Machine-learning estimates, not calculations

## P21/m Ta2Se3(10-1) on P4/nmm BaHBr(001)
surrogate r2SCAN+rVV10 results
remark: this method failed a lab check: work of separation
work of separation: 0.3 J/m²

## P63/mmc RhTe(10-10) on Fm-3m Rb2Se(110)
surrogate r2SCAN+rVV10 results
remark: this method failed a lab check: work of separation
work of separation: 0.55 J/m²

## monoclinic MoTe$_{2}$(001)/Ta$_{5}$Si$_{3}$(101) interface
surrogate r2SCAN+rVV10 results
work of separation: 1.63 J/m²

## RuO$_{2}$(100)/VNi$_{3}$(101) interface
surrogate r2SCAN+rVV10 results
work of separation: 5.19 J/m²

## Y$_{2}$BiO$_{2}$(103)/Gd$_{2}$BiO$_{2}$(101) interface
surrogate r2SCAN+rVV10 results
work of separation: 1.25 J/m²

## Pd(111)/YGa$_{2}$(0001) interface
surrogate r2SCAN+rVV10 results
work of separation: 4.15 J/m²

## Rb$_{2}$S$_{3}$(100)/Sc$_{2}$Se$_{3}$(001) interface
surrogate r2SCAN+rVV10 results
work of separation: 0.77 J/m²

## AgCl(110)/CaIn$_{2}$P$_{2}$(0001) interface
surrogate r2SCAN+rVV10 results
work of separation: 1.17 J/m²

## Pbca PdSe2(001) on Fm-3m CaSe(100)
surrogate r2SCAN+rVV10 results
work of separation: 0.55 J/m²

## Mo$_{3}$Ge(110)/RbHoS$_{2}$(10-14) interface
surrogate r2SCAN+rVV10 results
remark: this method failed a lab check: work of separation
work of separation: 1.71 J/m²

## Cd(0001) bonded to Pd$_{2}$Si(10−11) (Fe2P type)
surrogate r2SCAN+rVV10 results
remark: this method has passed no lab check, and failed one on pairs that react
work of separation: 1.95 J/m²

## TiSi$_{2}$(001) (Fddd)/MoP(10-11) interface
surrogate r2SCAN+rVV10 results
work of separation: 4.02 J/m²

## WSi$_{2}$(001)/FePt(101) interface
surrogate r2SCAN+rVV10 results
work of separation: 3.77 J/m²

## Mo(100)/Cu$_{2}$CdSiTe$_{4}$(001) interface
surrogate r2SCAN+rVV10 results
remark: this method failed a lab check: work of separation
work of separation: 2.55 J/m²

## Ti(0001) on ZnTiO3(0001) (ilmenite structure)
surrogate r2SCAN+rVV10 results
remark: this method failed a lab check: a work of adhesion's change between two substrates
work of separation: 2.41 J/m²

## W$_{2}$C(010)/Ag$_{2}$GeO$_{3}$(001) interface
surrogate r2SCAN+rVV10 results
remark: this method failed a lab check: work of separation
work of separation: 3.19 J/m²